Task: estimate the ML-r2SCAN+rVV10 and r2SCAN result for rhombohedral Cd9Al7KTe20 in R3, No. 146.
Answer: highest thickness coupling coefficient k_t² 0.40 %

Task: estimate the ML-r2SCAN+rVV10 and r2SCAN result for triclinic Al2SeS2 in P1, No. 1.
Answer: highest thickness coupling coefficient k_t² 1.04 %

Task: estimate the ML-r²SCAN result for melilite-type MnBa2Ge2O7.
Answer: highest thickness coupling coefficient k_t² 0.00 %

Q: What does ML-r2SCAN+rVV10 and r2SCAN give for monoclinic Ga2Li2Te3Se in C2, No. 5?
A: The highest thickness coupling coefficient k_t² is 0.20 %.

Q: What does ML-r²SCAN give for monoclinic BiKF4 in P2_1, No. 4?
A: The highest thickness coupling coefficient k_t² is 7.73 %.

Task: estimate the ML-r²SCAN result for Mg2SiGeN4 in Pmn21.
Answer: highest thickness coupling coefficient k_t² 5.81 %

Q: What does ML-r²SCAN give for monoclinic Mg2Ca2SrBaF12 in C2, No. 5?
A: The highest thickness coupling coefficient k_t² is 1.57 %.

Q: What does ML-r²SCAN give for tetragonal Fe4Zr3Sb2As2 in I-42m, No. 121?
A: The highest thickness coupling coefficient k_t² is 0.07 %.

Q: What does ML-r2SCAN+rVV10 and r2SCAN give for MgGaAlSe4 in I-4?
A: The highest thickness coupling coefficient k_t² is 0.55 %.

Task: estimate the ML-r2SCAN+rVV10 and r2SCAN result for trigonal MnMg4Te5 in P3m1, No. 156.
Answer: highest thickness coupling coefficient k_t² 1.16 %

Q: What does ML-r2SCAN+U and PBEsol+U give for triclinic W4La5O16 in P1, No. 1?
A: The highest thickness coupling coefficient k_t² is 0.48 %.

Q: What does ML-r2SCAN+U and HSE06 give for orthorhombic Cu2V2Mg2Gd5O19 in P2_12_12_1, No. 19?
A: The highest thickness coupling coefficient k_t² is 0.15 %.